Surrogate-model predictions

With ML-predicted r2SCAN+rVV10, we obtain for Cmcm NiB(010)/I4/mmm HfH2(112) a work of separation of 2.7 J/m². Calculations on P4/mmm MnPt(110)/Fm-3m KI(100) with ML-predicted r2SCAN+rVV10 (remark: this method failed a lab check: work of separation) yield a work of separation of 0.5 J/m². With ML-predicted r2SCAN+rVV10, we obtain for P21/c Co2Al9(101) on I-42m Cu2CdSiTe4(103) (remark: this method failed a lab check: work of separation) a work of separation of 1.3 J/m². With ML-predicted r2SCAN+rVV10, we obtain for P-6m2 LiPd(10-11)/I4/mmm TiAl3(001) a work of separation of 3.2 J/m².